Estimated by a model fitted to DFT

According to ML-estimated HSE, the Sr_Si-Zr_Hf complex in zircon-type HfSiO4 has a complex binding energy for Sr_Si′ + Zr_Hf^{×} -> (Sr_Si–Zr_Hf)′ (positive means attraction) of 0.27 eV.
At the ML-predicted HSE level, the O_Hf-O_i complex in ferroelectric orthorhombic HfO2 shows a complex binding energy for neutral defects (positive means attraction) of 1.32 eV.
According to ML-estimated HSE, the P_Zr-Na_i complex in m-ZrO2 has a complex binding energy for neutral defects (positive means attraction) of 2.11 eV.
At the estimated HSE level, Ga on Si's site next to K on Si's site in α-quartz SiO2 (P3221) shows a complex binding energy for Ga_Si′ + K_Si′ -> (Ga_Si–K_Si)′′ (positive means attraction) of 0.39 eV.
According to estimated HSE, Al on Ga's site next to Mn on Ga's site in beta-Ga2O3 (C2/m) has a complex binding energy for neutral defects (positive means attraction) of 0.02 eV.
According to ML-HSE, Na on Mo's site next to Ta on Mo's site in 2H-MoS2 (P63/mmc) has a complex binding energy for EF at the CBM (positive means attraction) of -1.21 eV.
According to surrogate HSE, S on P's site next to W on In's site in zinc-blende InP (F-43m) has a complex binding energy for S_P^{•} + W_In^{×} -> (S_P–W_In)^{•} (positive means attraction) of 0.4 eV.
According to ML-estimated HSE, Lu on Ge's site next to Si on Ge's site in diamond-cubic Ge (Fd-3m) has a complex binding energy for EF at midgap (positive means attraction) of 0.03 eV.